Estimated by a model fitted to DFT

Within surrogate r²SCAN+rVV10, a cubic Ar(100)/cubic CeO2(110) stack is found to have a separation work of 0.17 J m⁻².